Surrogate-model predictions

MoP(0001) deposited on IrGe₄(0001)
functional: ML-r²SCAN+rVV10
work of separation: 4.01 J/m²